- Zn2Br8S (P-1, No. 2): ML-r2SCAN+rVV10 ΔEf -0.5 eV/atom